Estimates from a network trained on simulations for possibly hypothetical materials (not simulated directly):

ML-r²SCAN predicts that amorphous Hf86H14 oxide (remark: a learned potential made the glass) has a static dielectric constant of 18.3. ML-HSE predicts that Gd1 Li1 O4 Sn1 (No. 113) has a predicted bandgap energy of 4.59 eV. an ML model of a dielectric-dependent hybrid+SOC predicts that the interface of SrTiO3 with K0.5Ag0.5Nb0.5Sb0.5O3, strained to CaTiO3 (001) (remark: this method failed a lab check) has a band offset VBM(SrTiO3) − VBM(K0.5Ag0.5Nb0.5Sb0.5O3) of 0.01 eV. ML-r²SCAN predicts that Ru3Si on amorphous HfO2 with 7 O/nm² between them (remark: a learned potential made the glass; this method failed a lab check) has an effective work function (EWF) of 5.13 eV. ML-r2SCAN with HSE06's shift gives amorphous Al–Bi–Ti–O (20.5 at.% Al, 12 at.% Bi, 6.2 at.% Ti and 61.2 at.% O) (remark: a learned potential made the glass; this method failed a lab check) a predicted Tauc bandgap E_g of 3.92 eV. ML-r²SCAN gives Au2 La4 N1(211) surface (No. 139) a work function φ of 2.59 eV. ML-r2SCAN+U+rVV10 gives C3H8MnN2O6 (No. 143) (remark: without LO-TO splitting) a highest optical phonon frequency at Γ of 3618 cm-1. ML-r2SCAN+rVV10 predicts that amorphous B–Si–Zr–O–N (21.7 at.% B, 17.6 at.% Si, 2.5 at.% Zr, 29.1 at.% O and 29.1 at.% N) (remark: a learned potential made the glass) has a formation energy per atom of -1.82 eV atom⁻¹. ML-r²SCAN predicts that Co2 Sn1 U1 (No. 225) has a plasma frequency ω_p of 3.00 eV. ML-r2SCAN with hybrid band edges predicts that an a-Ge0.6La0.4O1.31N0.33 gate dielectric on 4H-SiC (remark: a learned potential made the glass; this method failed a lab check) has a conduction-edge offset (Ge0.6La0.4O1.31N0.33 relative to 4H-SiC) of 0.26 eV. ML-r2SCAN with hybrid band edges gives an a-La0.8Al0.2O1.5 gate dielectric on WSe2 monolayer (remark: a learned potential made the glass; this method failed a lab check) a conduction-edge offset (La0.8Al0.2O1.5 relative to WSe2) of 3.03 eV. ML-r2SCAN0 gives Hf3 Mg2 O8 (No. 12) (remark: without LO-TO splitting) a highest optical phonon frequency at Γ of 713 cm-1. ML-r²SCAN gives Cl3 La3 O2 Se1 (No. 166) (remark: without LO-TO splitting) a highest optical phonon frequency at Γ of 446 cm-1. ML-r2SCAN with HSE06 band edges predicts that the Dy_{Mg} defect in anti-bixbyite Mg3N2 (at the allowed chemical potentials that minimize its formation energy) (remark: further charges may be stable) has a midgap formation energy of 0.40 eV. ML-r2SCAN+rVV10 predicts that Cs2 Hg1 O2 (No. 139) has a formation energy from the elements of -1.20 eV atom⁻¹. ML-r2SCANh predicts that Be2 Cd1 S3 (No. 36) has an ε_inf of 5.04.